Q: What is the ML-estimated heat of formation of SrCr4FeO8?
A: -2.41 eV/atom.
Q: What is the ML-estimated band gap of Pr3CoO6?
A: 2.32 eV.
Q: What is the ML-estimated atomic volume of Rb2NdTa2ClO7?
A: 17.08 Å³.
Q: What is the ML-estimated heat of formation of Ti3InSb5?
A: -0.54 eV/atom.
Q: What is the ML-estimated band gap of Sr₂Hf₀.₄₉Ti₁.₅₁O₆?
A: 3.36 eV.
Q: What is the ML-estimated cell parameter a of TiFe₂N (Fm3̄m, no. 225)?
A: 3.954 Å.
Q: What is the ML-estimated bulk modulus of ClF5?
A: 9.4 GPa.
Q: What is the ML-estimated band gap of Fe₂AsO₄?
A: 2.00 eV.